Output of a DFT surrogate for materials that may not exist:

Calculations on amorphous Al2O3 with a crystalline Ta3ZrC4 metal gate, with 7 O/nm² at the interface with ML-DFT (r2SCAN) (remark: a learned potential made the glass; this method failed a lab check) yield an effective work function of 4.27 eV.